Estimates for ideal, clean interfaces

Task: estimate the ML-predicted r2SCAN+rVV10 result for the polar orthorhombic ZrO2(100)/cubic C(100) interface.
Answer: interfacial work of separation 2.84 J/m2

Task: estimate the ML-predicted r2SCAN+rVV10 result for the cubic SrTiO3(110)/orthorhombic CaSnO3(100) interface.
Answer: interfacial work of separation 3.06 J/m2